Compound, Space group, System, Functional, Result
Nb2V2W3, C2/m, (11-1) surface, an ML model of the study of adsorption in HSE06 (starting from r²SCAN's structures), O adsorption energy (HSE06) -2.42 eV
LaPt12Fe21Zn2, R-3, (0001) surface, ML-RPBE, *OH adsorption energy ΔE from RPBE -0.60 eV
monoclinic lanthanum palladium germanide La₂PdGe (102̄), "P2₁/m, No. 11", -, ML-RPBE, RPBE-calculated hydrogen adsorption energy ΔE_H* -0.59 eV
monoclinic Li₅Ga₃B₂O₁₀ (131), "C2, No. 5", -, ML-RPBE, RPBE-calculated hydrogen adsorption energy ΔE_H* 0.16 eV
orthorhombic intermetallic Ni₅AuBe₄Al₃ (010), "Cmmm, No. 65", -, ML-RPBE, RPBE-calculated hydrogen adsorption energy ΔE_H* 0.05 eV
cubic intermetallic Zn₃Al (210), "Fm3̄m, No. 225", -, ML-r²SCAN, E_ads(F) from r2SCAN -1.26 eV
orthorhombic gadolinium cobalt copper boride GdCo₂Cu₂B (001), "Cmm2, No. 35", -, ML-r²SCAN, E_ads of COOH (r2SCAN) -2.22 eV
monoclinic intermetallic La₁₂Y₂CoRh₃ (131), "C2/m, No. 12", -, ML-RPBE, RPBE-calculated nitrogen adsorption energy ΔE_N* -2.23 eV
orthorhombic Nd₃NO₃ (100), "Pnma, No. 62", -, an ML model of the study of adsorption in HSE06+D4 (starting from r²SCAN's structures), energy of adsorption of CO from the D4-corrected HSE06 hybrid functional -1.12 eV
orthorhombic platinum hydride PtH₂ (100), "Cmcm, No. 63", -, ML-RPBE, RPBE-calculated hydrogen adsorption energy ΔE_H* 0.13 eV
cubic intermetallic Hf₃Ru₄Ga (211), "Im3̄m, No. 229", -, ML-RPBE, RPBE-calculated chlorine adsorption energy ΔE_Cl* -2.02 eV
cubic intermetallic HfW₃ (110), "Fm3̄m, No. 225", -, ML-RPBE, RPBE-calculated nitrogen adsorption energy ΔE_N* -2.21 eV
tetragonal uranium indium antimonide U₂InSb₃ (001), "P4̄m2, No. 115", -, ML-r²SCAN, E_ads(F) from r2SCAN -1.46 eV
monoclinic Li₅CuAl₃Si₃O₁₂ (010), "Pc, No. 7", -, ML-RPBE, RPBE-calculated hydrogen adsorption energy ΔE_H* -0.18 eV
tetragonal intermetallic BaMgAu₅ (110), "I4̄m2, No. 119", -, ML-r²SCAN, E_ads of CO (r2SCAN) -0.64 eV
monoclinic intermetallic La₃PtAg (110), "C2/m, No. 12", -, an ML model of the study of adsorption in HSE06+D4 (starting from r²SCAN's structures), ΔE_O* (HSE06+D4) -3.25 eV